Surrogate-model predictions

orthorhombic SrHfO3 (010) on top of tetragonal AgAlS2 (101) by surrogate r2SCAN+rVV10 → work of separation 1.5 J/m²
tetragonal Nb3Si2 (100) on top of tetragonal NbAs (103) by surrogate r2SCAN+rVV10 → work of separation 2.9 J/m²
cubic HoTe (100) on top of hexagonal Mo2GaC (0001) by surrogate r2SCAN+rVV10 → work of separation 2.5 J/m²
tetragonal V3B2 (110) on top of WC-type ZrTe (10-10) by surrogate r2SCAN+rVV10 → work of separation 2.4 J/m²
C-terminated Ti3AlC (111)–Os (0001) interface by surrogate r2SCAN+rVV10 (remark: this method has passed no lab check, and failed one on pairs that react) → work of separation 5.8 J/m²
CsCl-type TiRe (110) on top of B2 ThTe (100) by surrogate r2SCAN+rVV10 → work of separation 3.8 J/m²
Pm-3m HfIr3(111) on Fm-3m Cu(100) by surrogate r2SCAN+rVV10 → work of separation 3.9 J/m²
tetragonal Cu2ZnGeS4 (110) on top of cubic GeTe (110) by surrogate r2SCAN+rVV10 → work of separation 0.6 J/m²
hexagonal LiPd (0001) on top of cubic GaSb (110) by surrogate r2SCAN+rVV10 (remark: this method failed a lab check: work of separation) → work of separation 1.7 J/m²
orthorhombic CoB (210) on top of B2 ThTe (110) by surrogate r2SCAN+rVV10 → work of separation 2.9 J/m²
B2 YbIn (111) on top of fcc Cu (111) by surrogate r2SCAN+rVV10 → work of separation 2.6 J/m²
orthorhombic V6Si5 (011) on top of hexagonal MgB2 (10-10) by surrogate r2SCAN+rVV10 → work of separation 4.5 J/m²
trigonal SrMg2Sb2 (10-11) on top of anosovite-type Ta3N5 (001) by surrogate r2SCAN+rVV10 → work of separation 1.2 J/m²
rhombohedral B13C2 (0001) on top of TiSi2 (010) (Fddd) by surrogate r2SCAN+rVV10 → work of separation 3.4 J/m²
Pmmn RuB2(100) on R-3m RbYS2(10-14) by surrogate r2SCAN+rVV10 (remark: this method failed a lab check: work of separation) → work of separation 1.3 J/m²
L12 VRh3 (100) on top of body-centered cubic V (100) by surrogate r2SCAN+rVV10 → work of separation 5 J/m²